Rough figures, taken from calculations and perturbed at random

wurtzite AlN (P63mc), B on Al's site next to interstitial N
functional: approximate DFT-HSE06
remark: the host may rearrange around B_Al–N_i(-3); B_Al–N_i(-3) may not be converged
binding energy (positive if they attract) (B_Al(0) + N_i(-3) → B_Al–N_i(-3)): 1.5 eV